# A fitted model's guesses for real and hypothetical materials

With an ML model of a dielectric-dependent hybrid+SOC, we obtain for the β-Al0.5In0.25Ga1.25O3/β-AlLuO3 heterojunction, (−201) orientation, at the in-plane lattice constant of β-Al1.5Ga0.5O3 (remark: this method failed a lab check) a conduction band offset E_c(β-AlLuO3) − E_c(β-Al0.5In0.25Ga1.25O3) of 1.8 eV.

With an ML model of a dielectric-dependent hybrid+SOC, we obtain for the β-Al1.25In0.5Ga0.25O3/β-Al0.5In0.25Ga1.25O3 heterojunction, (010) orientation, at the in-plane lattice constant of β-Al1.25Ga0.75O3 (remark: this method failed a lab check) a conduction band offset E_c(β-Al0.5In0.25Ga1.25O3) − E_c(β-Al1.25In0.5Ga0.25O3) of -0.1 eV.

With an ML model of a dielectric-dependent hybrid+SOC, we obtain for the BiAl0.75Sc0.25O3/Sr0.5Pb0.5TiO3 heterojunction, (001) orientation, at the in-plane lattice constant of AgTaO3 (remark: this method failed a lab check) a conduction band offset E_c(Sr0.5Pb0.5TiO3) − E_c(BiAl0.75Sc0.25O3) of -0.2 eV.

With an ML model of a dielectric-dependent hybrid+SOC, we obtain for the PbZr0.5Sn0.5O3/Ba0.5Pb0.5SnO3 heterojunction, (001) orientation, at the in-plane lattice constant of LaScO3 (remark: this method failed a lab check) a conduction band offset E_c(Ba0.5Pb0.5SnO3) − E_c(PbZr0.5Sn0.5O3) of -1.0 eV.

Calculations on the β-Al0.5Ga1.5O3/β-Al1.25In0.5Ga0.25O3 heterojunction, (001) orientation, at the in-plane lattice constant of β-Al1.25Ga0.75O3 with an ML model of a dielectric-dependent hybrid+SOC (remark: this method failed a lab check) yield a conduction band offset E_c(β-Al1.25In0.5Ga0.25O3) − E_c(β-Al0.5Ga1.5O3) of -0.1 eV.

With an ML model of a dielectric-dependent hybrid+SOC, we obtain for the LaScO3/SrZr0.75Hf0.25O3 heterojunction, (001) orientation, at the in-plane lattice constant of LaScO3 (remark: this method failed a lab check) a conduction band offset E_c(SrZr0.75Hf0.25O3) − E_c(LaScO3) of -0.7 eV.

With an ML model of a dielectric-dependent hybrid+SOC, we obtain for the β-Al0.5In0.25Ga1.25O3/β-Al1.5In0.25Ga0.25O3 heterojunction, (010) orientation, at the in-plane lattice constant of β-Al1.5In0.25Ga0.25O3 (remark: this method failed a lab check) a conduction band offset E_c(β-Al1.5In0.25Ga0.25O3) − E_c(β-Al0.5In0.25Ga1.25O3) of 0.8 eV.

Calculations on the PbZr0.25Sn0.75O3/LaInO3 heterojunction, (001) orientation, at the in-plane lattice constant of SrTiO3 with an ML model of a dielectric-dependent hybrid+SOC (remark: this method failed a lab check) yield a conduction band offset E_c(LaInO3) − E_c(PbZr0.25Sn0.75O3) of 1.2 eV.